Output of a DFT surrogate for real and hypothetical materials:

Compound & Space group & Theory & Bulk modulus B0 [GPa] \\
\hline
orthorhombic AgIn3As2Te2 & Cmm2 & ML-r2SCAN+rVV10 & 50.2 \\